In5Ga10PdRh2 [I4/mcm] by ML-r²SCAN -> plasma frequency 3.82 eV